Estimated by a model fitted to DFT

Q: What does ML-predicted r²SCAN+rVV10 give for a Mg (10-11) (P63/mmc)/Sn (110) (I41/amd) junction?
A: The interface separation energy is 1.43 J m-2.